Predictions of a model fitted to DFT (not calculations):

When the Ta–Bi antisite pair in Bi2Ta2O (I4/mmm) (charge: 0) is calculated with ML-r2SCAN meta-GGA, the swap energy ΔE_swap for two nearby atoms is 3.84 eV.
We ran ML-r2SCAN+U on CoSr5SeO4 (P21) (at 300 kelvin) and found that its isotopically pure lattice thermal conductivity is 2.35 W/m·K.
We ran ML-r2SCAN+U on CsNaFe9As6O24F2 (P-1) and found that its electron effective mass m* is 0.69 m₀.
We ran ML-r2SCAN meta-GGA on SiAg2Ge2Pd4Au11 (P1) and found that its K0 is 132 GPa.
We ran ML-r2SCAN meta-GGA on a (100)-oriented surface of TiSi3 (I4/mmm) and found that its vacuum work function is 4.47 eV.
When In0.3125Ga0.6875As0.9375Sb0.0625/In0.125Ga0.875As on InP(110) is calculated with ML-HSE06 + spin-orbit coupling (remark: this method failed a lab check), the valence band lineup (In0.3125Ga0.6875As0.9375Sb0.0625 measured from In0.125Ga0.875As) is 0.01 eV.
When KY5S4 (I4/m) is calculated with ML-r2SCAN meta-GGA, the plasma energy ħω_p (r2SCAN) is 2.69 eV.
We ran ML-r2SCAN meta-GGA on GaSc9 (P2/m) and found that its formation energy is -0.08 eV/atom.